Machine-learning estimates for possibly hypothetical materials:

Calculations on SrCaMgAsN (space group Cmc2$_1$) with ML-DFT-HSE06 yield an estimated band gap E$_g$ of 1.86 eV.